Rough figures, taken from calculations and perturbed at random

silicon, Al_Si-F_i pair | approximate HSE06 | binding energy (positive if they attract) (between neutral defects): 1.86 eV